Estimates from a network trained on simulations for real and hypothetical materials (not calculations).

With ML-r2SCAN, we obtain for FGaO₄Se (C2/c) a static εr of 7.2.